A fitted model's guesses for known or invented materials

- Al0.625Ga0.375As0.5Sb0.5/In0.75Ga0.25As0.625Sb0.375 heterojunction grown on GaSb(001): ML-HSE06+SOC (remark: this method failed a lab check) electron barrier from the first layer into the second -0.88 eV